A fitted model's guesses for materials that may not exist (not simulated directly).

compound	space group	theory	imaginary part of the interband dielectric function at 1.25 eV
Pd5Si2Au	Pbam	ML-r2SCAN	29
intermetallic BaCuAgSn<sub>2</sub>	I-4m2, #119	ML-r2SCAN	8
Ti<sub>2</sub>WGe<sub>2</sub> (titanium tungsten germanide)	P4/mbm, #127	ML-r2SCAN	30
intermetallic Li<sub>16</sub>ZnIr	I4/mmm, #139	ML-r2SCAN	14
Cr<sub>6</sub>B<sub>3</sub>Ir<sub>4</sub>W	Cmce, #64	ML-r2SCAN	46
Ba<sub>3</sub>Tl<sub>2</sub>F (barium thallium fluoride)	Cmcm, #63	ML-r2SCAN+rVV10	18
CuPd2Zn3	P-3m1	ML-r2SCAN	7
ScVZn11Fe2Si6	I-4m2	ML-r2SCAN	28
intermetallic Ca<sub>12</sub>Ni<sub>9</sub>Pt<sub>2</sub>Au	Pmm2, #25	ML-r2SCAN	22
SiHgZn<sub>6</sub>	P4/mmm, #123	ML-r2SCAN	43
La<sub>2</sub>Pt<sub>4</sub>Ge<sub>3</sub>Bi	P-4m2, #115	ML-r2SCAN	20
intermetallic Ba<sub>2</sub>Ag<sub>12</sub>Al<sub>5</sub>	R-3m, #166	ML-r2SCAN	36
FeErO (iron erbium oxide)	P4/mmm, #123	ML-r2SCAN+rVV10	12
Sc4InAlC2	P6322	ML-r2SCAN	19
intermetallic Ti<sub>6</sub>Cu<sub>2</sub>Al	Immm, #71	ML-r2SCAN	38
intermetallic Mn<sub>3</sub>In<sub>7</sub>Sn<sub>6</sub>Rh<sub>11</sub>	P4/mmm, #123	ML-r2SCAN	24
intermetallic Mg<sub>6</sub>IrPd<sub>5</sub>	Cmmm, #65	ML-r2SCAN	20
intermetallic Pd<sub>6</sub>Au<sub>2</sub>K	C2/m, #12	ML-r2SCAN	30
intermetallic PdZr<sub>2</sub>Al<sub>3</sub>	Cmmm, #65	ML-r2SCAN	27
Sr<sub>2</sub>CaCr<sub>3</sub>CoSi	Pmmn, #59	ML-r2SCAN	18
Zr4As	I4/mmm	ML-r2SCAN	34
AlHf<sub>4</sub>N<sub>2</sub>S	P-6m2, #187	ML-r2SCAN	29
intermetallic Pd<sub>2</sub>CuAl<sub>3</sub>	P-3m1, #164	ML-r2SCAN	5.4
intermetallic Ti<sub>3</sub>Pt<sub>4</sub>Cu	P3m1, #156	ML-r2SCAN	28